Estimated by a model fitted to DFT

Task: estimate the ML-HSE06 result for O<sub>i</sub>-Mo<sub>Hf</sub> in orthorhombic hafnium dioxide [Pca2<sub>1</sub>] (remark: shallow levels aren't counted).
Answer: transition level above valence band (-2/-3) 4.74 eV

Q: What does ML-estimated HSE06 give for Si on O's site next to Ta on Zr's site in monoclinic ZrO2 [P21/c] (remark: shallow levels aren't counted)?
A: The transition level above valence band (+1/-1) is 3.02 eV.

Q: What does surrogate HSE06 give for O<sub>i</sub>-K<sub>i</sub> in alpha-aluminium oxide (remark: shallow levels aren't counted)?
A: The transition level above valence band (+2/+1) is 0.77 eV.

Task: estimate the ML-estimated HSE06 result for Ta<sub>Ga</sub>-As<sub>N</sub> in wurtzite gallium mononitride [P6<sub>3</sub>mc] (remark: shallow levels aren't counted).
Answer: transition level above valence band (+2/+1) 2.38 eV

Q: What does ML-HSE06 give for Y<sub>B</sub>-Be<sub>B</sub> in zinc-blende boron nitride (remark: shallow levels aren't counted)?
A: The transition level above valence band (0/-1) is 1.48 eV.

Task: estimate the ML-estimated HSE06 result for Hf<sub>Si</sub>-Ca<sub>Si</sub> in orthorhombic disilicon dinitride oxide [Cmc2<sub>1</sub>] (remark: shallow levels aren't counted).
Answer: transition level above valence band (-1/-2) 2.49 eV